Al7GaAg8Se14S2 (space group P-1)
functional: ML-r²SCAN
static dielectric constant: 9